Values estimated by a neural network for real and hypothetical materials (not first-principles results)

[ML-r²SCAN+rVV10 with HSE06 band edges] Cu (110) contact to single-layer SnSe₂ (remark: this method failed a lab check): n-type barrier height = 0.22 eV